ML estimates.

With ML-r²SCAN, we obtain for a La3Hf/hafnium oxide gate stack (remark: a learned potential made the glass) a rigid work of separation of 3.17 J m⁻².